Estimates, from a fitted model

Columns: ML-estimated thermal conductivity κ [W/(m K)]; ML-estimated polycrystalline bulk modulus [GPa]; ML-estimated volume per atom [Å^3]; ML-estimated formation energy [eV/at.]
ZrFeP | 8.9, 168, 14.1, -1.1
LaAlSe3 | 0.97, 61, 25, -1.7
TlY(WO4)2 | 2.08, 118, 13.5, -2.5
NH4H2VO4 | 1.63, 24.3, 9.0, -1.2
Ce2Gd3AuO10 | 2.48, 148, 14.1, -3.3
Ca4.8FNd0.2O12P3 | 2.01, 96, 12.5, -3.4
Zn0.94Be0.06Se | 6.9, 67, 22, -0.9
Cd2.82Hg0.18V2S8 | 1.07, 35.3, 23, -0.73
SrIPbBiS3 | 0.53, 33.5, 29, -1.0
TmGa3Ge3 | 15.6, 73, 20, -0.33
NiAs3 | 16.2, 109, 17.6, -0.19
CuMnBi [P4/nmm, tetragonal] | 2.70, 55, 20, 0.01
CuCr0.64Sn1.36S4 | 1.10, 68, 19.6, -0.60
Sr2ZnP2 | 2.09, 52, 25, -1.0
Nb0.65Ti0.35FeSb [F-43m, cubic] | 9.6, 145, 17.1, -0.39
Zr3Ru4As4 | 5.3, 176, 16.1, -0.8
NaY(MoO4)2 | 2.98, 86, 13.1, -2.5
RbBaF3 | 1.89, 38.0, 22, -3.6
CsSe | 0.69, 13.7, 44, -1.1
HoP2Ru3 | 12.5, 200, 14.9, -0.9
GdSSbSe2 [P4/nmm, tetragonal] | 1.03, 51, 25, -1.2
Ca0.7Fe0.3O | 4.36, 112, 13.1, -2.7
CsLi2MgI5 | 0.429, 13.2, 36, -1.5
CsMgH3 | 2.99, 20.4, 17.5, -0.35